Approximate values from a learned model for known or invented materials

glassy 46Nb2O5-31Al2O3-23La2O3 (mol%) by ML-r²SCAN with HSE06's shift (remark: a learned potential made the glass; this method failed a lab check) → predicted Tauc gap 4.52 eV
amorphous Zn46B30Ti15Al9 oxide by ML-r²SCAN with HSE06's shift (remark: a learned potential made the glass; this method failed a lab check) → predicted Tauc gap 4.26 eV
glassy Ge20Te62Se18 by ML-r²SCAN with HSE06's shift (remark: a learned potential made the glass; this method failed a lab check) → predicted Tauc gap 0.75 eV
glassy 48.1La2O3-51.9CaO (mol%) by ML-r²SCAN with HSE06's shift (remark: a learned potential made the glass; this method failed a lab check) → predicted Tauc gap 4.68 eV
amorphous Mo37Si33La21Nb9 oxide by ML-r²SCAN with HSE06's shift (remark: a learned potential made the glass; this method failed a lab check) → predicted Tauc gap 4.28 eV
glassy B0.71Ge0.29O1.388N0.172 by ML-r²SCAN with HSE06's shift (remark: a learned potential made the glass; this method failed a lab check) → predicted Tauc gap 5.19 eV
glassy In13S87 by ML-r²SCAN with HSE06's shift (remark: a learned potential made the glass; this method failed a lab check) → predicted Tauc gap 2.01 eV
glassy 71TiO2-29HfO2 (mol%) by ML-r²SCAN with HSE06's shift (remark: a learned potential made the glass; this method failed a lab check) → predicted Tauc gap 4.10 eV
glassy 72.2TiO2-15.4Ta2O5-9.5BaO-3Nb2O5 (mol%) by ML-r²SCAN with HSE06's shift (remark: a learned potential made the glass; this method failed a lab check) → predicted Tauc gap 4.17 eV
glassy 87ZrO2-7.3Bi2O3-5.6Y2O3 (mol%) by ML-r²SCAN with HSE06's shift (remark: a learned potential made the glass; this method failed a lab check) → predicted Tauc gap 4.40 eV
glassy B0.38Hf0.35Si0.27O1.207N0.402 by ML-r²SCAN with HSE06's shift (remark: a learned potential made the glass; this method failed a lab check) → predicted Tauc gap 4.57 eV
amorphous Nb44Mg31Ti21Si4 oxide by ML-r²SCAN with HSE06's shift (remark: a learned potential made the glass; this method failed a lab check) → predicted Tauc gap 4.29 eV
glassy Al44Si26Te30 by ML-r²SCAN with HSE06's shift (remark: a learned potential made the glass; this method failed a lab check) → predicted Tauc gap 1.29 eV
glassy Al0.8B0.2O0.879N0.414 by ML-r²SCAN with HSE06's shift (remark: a learned potential made the glass; this method failed a lab check) → predicted Tauc gap 4.97 eV
glassy 81.7SiO2-7.5Y2O3-10.8ZrO2 (mol%) by ML-r²SCAN with HSE06's shift (remark: a learned potential made the glass; this method failed a lab check) → predicted Tauc gap 6.06 eV
glassy Sc0.96Al0.04O0.571N0.619 by ML-r²SCAN with HSE06's shift (remark: a learned potential made the glass; this method failed a lab check) → predicted Tauc gap 3.23 eV